However they are worded, all statements below give machine-learned estimates of the named method's results, not calculations or measurements. Some random noise has been added.

In this work, the impurity-modified work of separation for B-terminated NbB₂(0001) covered first with P at 1.7 atoms per nm² and then with Be(0001) (remark: this method has passed no lab check, and failed one on pairs that react) at the surrogate r²SCAN+rVV10 level is 1.3 J/m^2.
At the surrogate hybrid DFT (HSE06) level, the complex binding energy for neutral defects (positive = bound) for a defect pair of a Be dopant on a Zr site and a Cu dopant on a Si site (Be_Zr–Cu_Si) in zircon-type ZrSiO4 is 0.5 eV.
Applied to Ta(110)/Ti-terminated Ti₂AlN(0001) with S at a coverage of 1/2 ML between film and substrate (remark: not checked against measurements), surrogate DFT (r2SCAN) gives the relaxed separation work as 2.4 J/m^2.
Q: What is the surrogate hybrid DFT (HSE06) binding energy of the complex for neutral pair from neutral constituents (> 0 is attractive) for the F-Mn pair (FO–MnIn) in bixbyite diindium trioxide? A: 0.5 eV.
Here the binding energy of the complex (energy cost of separating the pair) for neutral pair from neutral constituents for a nearest-neighbor Fe_Ge–Zr_Si pair in zinc-blende SiGe (F-43m, #216, compositionally ordered alloy) is given by surrogate hybrid DFT (HSE06) as 1.6 eV.
For Ru at a site normally held by W directly beside O occupying one Se site in 1L WSe₂ (remark: all defects neutral), the pair binding energy expected from surrogate hybrid DFT (HSE06) is 0.00 eV.
For the ScCu/Si(100) heterointerface hosting Sb at a site normally held by Si (remark: an idealized interface), the surrogate DFT (r2SCAN) interface segregation energy (lowest-energy interface site minus semiconductor bulk site) is -0.6 eV.
As for Co on Al's site next to interstitial N in α-Al2O3 (R-3c), the binding energy (positive if they attract) (between neutral defects) with surrogate hybrid DFT (HSE06) comes out at 1.4 eV.
The short answer is that the surrogate hybrid DFT (HSE06) total binding energy (energy released on assembling the neutral cluster from isolated neutral defects) for a cluster of two C and two Bi substituted next to a vacancy in diamond-cubic germanium (Fd-3m) is 3.6 eV.
With surrogate hybrid DFT (HSE06), the neutral-state binding energy for the nearest-neighbour configuration of the As-on-S substitution and C occupying one S site in 1L WS₂ is 1.76 eV.
[surrogate hybrid DFT (HSE06)] The binding energy (positive if they attract) (between neutral defects) for Te on C's site next to interstitial Ag in 3C-SiC (F-43m) is 0.3 eV.
For the Sb_Ge substitutional defect at the CoSi₂/Ge(100) interface (remark: an idealized interface), the interfacial segregation energy expected from surrogate DFT (r2SCAN) is -1.2 eV.
Our surrogate DFT (r2SCAN) estimate of the segregation energy per dopant atom for a single B interstitial where Er₅Si₃ meets Ge(111) (remark: an idealized interface) is -3.0 eV.
For Sb(0001) bonded to Re-terminated ReB₂(0001) with 12.9 Ti atoms per square nanometre in between (remark: not checked against measurements), the surrogate DFT (r2SCAN) relaxed interfacial work of separation is 2.7 J/m^2.
Within surrogate hybrid DFT (HSE06), the complex binding energy (positive = bound) for neutral pair from neutral constituents for a Se vacancy defect neighboring Li incorporated on the W sublattice in 2H-tungsten diselenide comes to 1.1 eV.
